Machine-learning estimates, not calculations

When La on Hf's site next to interstitial O in monoclinic HfO2 in P21/c is calculated with ML-DFT-HSE06, the binding energy (neutral pair from neutral constituents, energy cost of separating the pair) is 1.09 eV.